Neural-network predictions for possibly hypothetical materials

Within ML-r²SCAN+rVV10, Na2LaAlS4 (space group I-42m) (temperature: 300) is found to have an average lattice thermal conductivity κ$_{L}$ at 300 K without isotope scattering (Boltzmann transport equation, r2SCAN) of 1.6 W/m·K. Interstitial H in LaY3O6 (space group Ia-3) was studied in an ML model of the study of a defect (r²SCAN, against HSE06's band edges) (remark: further charges may be stable), where its energy of formation of the defect with the Fermi energy at the gap centre, in the growth limit that favours it equals 0.8 eV. a Re(0001)/Ga$_{2}$O$_{3}$(010) (β-gallia type) stack was studied in ML-r²SCAN+rVV10 with HSE06 band edges, where its n-SBH equals 0.9 eV. melt-quenched amorphous Si$_{0.52}$Ti$_{0.48}$O$_{x}$ was studied in ML-r²SCAN with HSE06's shift (remark: a learned potential made the glass; this method failed a lab check), where its estimated Tauc-plot optical bandgap equals 4.5 eV. Within ML-r2SCAN, Tl$_{3}$Ni on top of a-SiO$_{2}$ (remark: a learned potential made the glass; this method failed a lab check) is found to have an effective work function of the metal on the dielectric of 3.7 eV. Within ML-r²SCAN+rVV10, melt-quenched amorphous Si$_{0.62}$Sr$_{0.21}$Ge$_{0.17}$O$_{1.79}$ (remark: a learned potential made the glass) is found to have a volumetric mass density of 3.1 g/cm^3. Zn$_{9}$Cd$_{4}$Ag$_{2}$Ge$_{18}$ (space group R$\bar{3}$m) was studied in ML-r2SCAN, where its B$_{0}$ equals 67 GPa. CoNi$_{4}$(100) (space group Im$\bar{3}$m) was studied in ML-r2SCAN, where its work function equals 4.6 eV. Ti2NbNi2 (space group P4/mbm) was studied in ML-r2SCAN, where its Drude plasma energy ħΩ_p equals 3.2 eV. CaNi$_{9}$As$_{5}$ (space group P6$_{3}$/mmc) was studied in ML-r2SCAN, where its formation energy from the elements equals -0.4 eV per atom. Within ML-HSE06, Ta2HoO6 (space group P-3m1) (remark: 4f levels left out) is found to have an estimated bandgap of 0.1 eV. Within ML-r²SCAN+rVV10, TiAuTe$_{5}$(132) (space group Cmcm) is found to have a γ$_{surf}$ of 0.3 J m-2. the 1L GaS/Ru(11$\bar{2}$0) interface was studied in ML-r²SCAN+rVV10 with HSE06 band edges (remark: this method failed a lab check), where its n-SBH equals 0.9 eV. BaGa$_{8}$ (space group I4/mmm) was studied in ML-r2SCAN, where its estimated bandgap equals 0.0 eV. Within ML-r2SCAN, ZrRhAu$_{2}$ (space group I$\bar{4}$m2) is found to have a B$_{0}$ of 188 GPa. body-centered tetragonal In(101) on a cubic Li$_{3}$Sb(111) substrate, lattice match 2 was studied in ML-r²SCAN+rVV10 (remark: this method failed a lab check), where its W$_{sep}$ equals 0.8 J m-2. Within ML-r²SCAN+rVV10 with HSE06 band edges, the 1L ZrS$_{3}$/Al(100) interface (remark: this method failed a lab check) is found to have an n-SBH of 0.1 eV. amorphous P71Bi16Si13 oxide was studied in ML-r²SCAN+rVV10 (remark: a learned potential made the glass), where its volumetric mass density equals 3.5 g/cm^3. Within ML-r²SCAN with hybrid band edges, amorphous Mg0.8Al0.2O1.1 on GaN (remark: a learned potential made the glass; this method failed a lab check) is found to have a CBO (insulator relative to the semiconductor) of 1.2 eV. a film of rhombohedral Ga$_{2}$O$_{3}$(01$\bar{1}$2) on hexagonal MoSe$_{2}$(0001) was studied in ML-r²SCAN+rVV10 with HSE06 band edges, where its valence band offset ΔE$_{v}$ (positive if lower in the substrate) equals -2.4 eV. Within ML-r2SCAN, the (010) surface of Cs4Ba3Sc3Ni3F25 (space group Ama2) (from the bulk band edges) is found to have an E$_{vac}$ − E$_{VBM}$ of 5.8 eV. Within ML-HSE06, HfRuTe (space group F$\bar{4}$3m) is found to have an estimated bandgap of 1.1 eV. Tl$_{3}$La$_{2}$AcSe$_{6}$ (space group C2/m) was studied in ML-r²SCAN+rVV10, where its B$_{0}$ equals 38 GPa. Within ML-HSE06, a (22$\bar{1}$)-oriented surface of TbB$_{3}$O$_{6}$ (terbium metaborate) (space group C2) (from the bulk band edges) (remark: 4f levels left out) is found to have an E$_{vac}$ − E$_{VBM}$ of 8.3 eV. PbCrO$_{4}$ (lead(II) chromate) (space group Cmcm) (T = 300 K) was studied in ML-r2SCAN, where its κ$_{L}$ (isotopically pure) equals 1.3 W/m·K. Cs$_{2}$HfO$_{3}$(111) (space group Cmce) was studied in ML-r²SCAN+rVV10, where its E$_{vac}$ − E$_{VBM}$ equals 3.6 eV. Within ML-r²SCAN+rVV10, the (211) surface of Ba2ZrS4 (space group P42/ncm) is found to have an E$_{vac}$ − E$_{VBM}$ of 5.0 eV. Within an ML model of a dielectric-dependent hybrid + spin-orbit coupling, the β-Al$_{0.25}$In$_{0.25}$Ga$_{1.5}$O$_{3}$/β-(Al$_{0.625}$Ga$_{0.375}$)$_{2}$O$_{3}$ heterojunction, strained to β-Al$_{0.75}$Ga$_{1.25}$O$_{3}$ (010) (remark: this method failed a lab check) is found to have a valence band offset ΔE$_{v}$ (positive if lower in the second layer) of 0.1 eV. Within ML-RPBE, Ac$_{7}$Mg$_{7}$Tl$_{7}$BiPd$_{7}$(11$\bar{1}$) (space group Pm) is found to have a CH$_{3}$ adsorption energy using the revised PBE functional of Hammer, Hansen and Nørskov of 0.5 eV. TiCr$_{5}$ (space group P$\bar{1}$) was studied in ML-PBEsol, where its formation energy from the elements equals 0.0 eV per atom. Within ML-r²SCAN+rVV10, the (401) surface of Al5As3Te3 (space group Cm) is found to have a γ$_{surf}$ of 0.7 J m-2. Within ML-r²SCAN+rVV10, Dy6Si2GeBr3N9 (space group C2/m) (remark: 4f levels left out) is found to have an estimated bandgap of 2.9 eV.